Machine-learning estimates, not calculations

ML-estimated r2SCAN+rVV10 predicts that TiSi(001) deposited on W$_5$Si$_3$(110) has a work of interfacial separation of 3.8 J/m2.
ML-estimated r2SCAN+rVV10 gives tetragonal PbTiO$_3$(100) deposited on IrAs$_3$(100) a work of interfacial separation of 0.6 J/m2.
ML-estimated r2SCAN+rVV10 predicts that Ir(100) deposited on Pt$_2$Si(100) has a work of interfacial separation of 4.3 J/m2.
ML-estimated r2SCAN+rVV10 predicts that Co$_2$B(101) deposited on TiB(101) has a work of interfacial separation of 4.6 J/m2.
ML-estimated r2SCAN+rVV10 predicts that Ni$_3$N(0001) deposited on MoB$_2$(10$\bar{1}$4) has a work of interfacial separation of 4.2 J/m2.
ML-estimated r2SCAN+rVV10 predicts that monoclinic Al$_2$O$_3$(100) deposited on ilmenite-type CaSnO$_3$(01$\bar{1}$2) has a work of interfacial separation of 1.7 J/m2.
ML-estimated r2SCAN+rVV10 predicts that HfB$_2$(10$\bar{1}$1) deposited on SrTe(100) (remark: this method failed a lab check: work of separation) has a work of interfacial separation of 1 J/m2.
ML-estimated r2SCAN+rVV10 gives PtGe$_2$(110) deposited on Mg$_3$P$_2$(110) (remark: this method failed a lab check: work of separation) a work of interfacial separation of 1.2 J/m2.
ML-estimated r2SCAN+rVV10 predicts that PtGe(001) deposited on Co$_3$O$_4$(100) (remark: this method failed a lab check: work of separation) has a work of interfacial separation of 2.5 J/m2.
ML-estimated r2SCAN+rVV10 predicts that Bi$_2$In$_4$S$_9$(100) deposited on NaErS$_2$(10$\bar{1}$4) has a work of interfacial separation of 0.5 J/m2.
ML-estimated r2SCAN+rVV10 gives ScNi$_2$(111) deposited on BaPd(010) a work of interfacial separation of 1.8 J/m2.
ML-estimated r2SCAN+rVV10 gives SiC(100) (F$\bar{4}$3m) deposited on rhombohedral LaAlO$_3$(01$\bar{1}$2) a work of interfacial separation of 2.1 J/m2.